Machine-learned estimates follow: all values approximate what the named method would give, and none is a calculation or measurement. Some random noise has been added.

According to surrogate r2SCAN+rVV10, the impurity-modified work of separation for Al3Sc(111) on TiSi(001) with an amount of aluminum equivalent to 0.40 ML where the two meet (remark: this method has passed no lab check, and failed one on pairs that react) equals 2.2 J/m².
Applied to In(101) on Ta2C(0001) with manganese impurities at 9.3e14 cm⁻² where the two meet (remark: this method has passed no lab check, and failed one on pairs that react), surrogate r2SCAN+rVV10 gives the relaxed work of separation (impurity left on the energetically preferred surface) as 3.4 J/m².
We consider Y2SiO5(001) covered first with 1.2e15 atoms/cm² of phosphorus and then with Ni(001) (remark: not checked against measurements), for which the surrogate r2SCAN meta-GGA separation energy per unit area (after relaxation, impurity kept on the side that minimizes the energy) is 0.8 J/m².
Surrogate r2SCAN+rVV10 | an overlayer of Nb(110) on Ti-terminated Ti5Si3(0001) with sulfur at 13.9 atoms per nm² at the buried interface (remark: this method has passed no lab check, and failed one on pairs that react) | film-substrate work of separation (including relaxation, with the impurity remaining on the surface where it is more stable) | 3.1 J/m²
